Compound & Space group & Case & Theory & Remark & Result \\
\hline
monolayer SnS2 on CoSi2(110) & - & - & ML-r2SCAN+rVV10 with HSE06 band edges & this method failed a lab check & Schottky barrier height for electrons 0.58 eV \\
Cu2ZnGeTe4 & I-42m & neutral Te vacancy, Te-rich & ML-r2SCAN+rVV10 & - & ΔE_f 2.10 eV \\
triclinic zinc indium telluride (Zn5In2Te8) & P1, No. 1 & - & ML-r2SCAN+rVV10 & - & effective hole mass 0.54 m₀ \\
cubic calcium gold nitride (Ca3AuN) & Pm-3m, No. 221 & N diffusion via vacancies, path: the easiest & ML-r2SCAN on a learned potential's paths & - & migration barrier E_m 2.23 eV \\
tetragonal gallium copper rhodium oxide (Ga4CuRh8O3) & P4/mmm, No. 123 & - & ML-r²SCAN & - & incompressibility 213 GPa \\
Ge8Se61Te31 glass & - & - & ML-r2SCAN with HSE06's shift & a learned potential made the glass; this method failed a lab check & estimated optical gap E_opt from Tauc extrapolation 1.02 eV \\
Li2Cd2S3 & R-3m & - & ML-HSE06 & - & estimated electronic band gap 2.76 eV \\
glassy Nb14Ni61Ti19W6 & - & - & ML-r²SCAN & a learned potential made the glass; the modulus is about 15% above a fully relaxed glass's & elastic modulus 131 GPa \\
orthorhombic mercury zinc sulfide (Hg3ZnS4) & Pmn2_1, No. 31 & antisite S on the Zn sublattice & ML-r2SCAN+rVV10 with HSE06 band edges & further charges may be stable & (+1/0) charge transition level above the VBM 0.66 eV \\
In0.1875Ga0.8125P/Ge on In0.1875Ga0.8125P(001) & - & - & ML-HSE06 + spin-orbit coupling & this method failed a lab check & conduction-band edge of Ge above that of In0.1875Ga0.8125P -0.24 eV \\
monoclinic Sr2Ca3Ta15Au5 intermetallic & C2, No. 5 & - & ML-r²SCAN & - & estimated electronic band gap 0.00 eV \\
Sn2OBr2·H2O & P42 & - & ML-HSE06 & - & optical dielectric constant 4.66 \\
monoclinic strontium silver antimonide (SrAg3Sb2) & P2_1, No. 4 & - & ML-r²SCAN & - & shear modulus of elasticity 18.1 GPa \\
crystalline Zr3WC4 on amorphous ZrO2 & - & - & ML-r²SCAN & a learned potential made the glass; this method failed a lab check & effective work function of the metal on the dielectric 3.96 eV \\
trigonal rhodium aluminum antimonide (Rh2AlSb2) & P-3m1, No. 164 & (0001) surface & ML-r²SCAN & - & workfunction 4.69 eV \\
orthorhombic BaY3In3 intermetallic & Pmmn, No. 59 & - & ML-r²SCAN & - & Drude plasma energy ħΩ_p 1.69 eV \\
TiC(100)/SrSb2O6(11-20) Schottky contact & - & - & ML-r2SCAN+rVV10 with HSE06 band edges & this method failed a lab check & Schottky barrier height for electrons 1.33 eV \\
Lu2SnO4 & P212121 & - & ML-r2SCAN+rVV10 & - & average electron effective mass 1.30 m₀ \\
rhombohedral Ti3V3Ga2 intermetallic & R32, No. 155 & - & ML-r²SCAN & - & ΔH_f -0.28 eV/atom \\
monoclinic Sn3Zn3Cu6Se4S8 & Cm, No. 8 & Ti dopant on a Cu site & an ML model of the study of a defect (r2SCAN, against HSE06's band edges) & further charges may be stable & defect formation energy E_f (E_F at midgap, most favorable chemical potentials) 2.24 eV \\
Ba0.5Pb0.5SnO3/SrZr0.75Hf0.25O3 on Ba0.5Sr0.5HfO3(001) & - & - & an ML model of a dielectric-dependent hybrid + spin-orbit coupling & this method failed a lab check & valence-band edge of Ba0.5Pb0.5SnO3 above that of SrZr0.75Hf0.25O3 0.42 eV \\
monoclinic Sr2PtGa intermetallic & P2_1/m, No. 11 & - & ML-HSE06 & - & estimated electronic band gap 0.00 eV \\
monoclinic Sc2GeSe4 & C2/m, No. 12 & N dopant on a Se site & ML-r2SCAN+rVV10 with HSE06 band edges & further charges may be stable & (0/-1) charge transition level above the VBM 0.00 eV \\
K2Na2Li5I3F6 & P1 & - & ML-HSE06 & - & estimated electronic band gap 5.26 eV \\